Estimates for ideal, clean interfaces

SnS(100) covered by Pd$_3$Sn(100)
functional: ML-estimated r²SCAN+rVV10
remark: this method failed a lab check: work of separation
interfacial work of separation: 1.73 J m⁻²

PrCd(100) covered by Nb$_5$Se$_4$(110)
functional: ML-estimated r²SCAN+rVV10
interfacial work of separation: 1.75 J m⁻²

Xe(111) covered by WS$_2$(0001)
functional: ML-estimated r²SCAN+rVV10
interfacial work of separation: 0.13 J m⁻²

IrGe$_4$(0001) covered by PrMg$_2$(111)
functional: ML-estimated r²SCAN+rVV10
interfacial work of separation: 3.2 J m⁻²

SrHg(110) covered by NbIr(110)
functional: ML-estimated r²SCAN+rVV10
interfacial work of separation: 2.29 J m⁻²

InI(010) covered by Y$_2$BiO$_2$(001)
functional: ML-estimated r²SCAN+rVV10
remark: this method failed a lab check: work of separation
interfacial work of separation: 1.49 J m⁻²

Sr$_3$Ti$_2$O$_7$(001) covered by ThGe(100)
functional: ML-estimated r²SCAN+rVV10
remark: this method failed a lab check: work of separation
interfacial work of separation: 1 J m⁻²

Pm-3m TiRe(110) on P63/mmc Cd(10-11)
functional: ML-estimated r²SCAN+rVV10
interfacial work of separation: 2.86 J m⁻²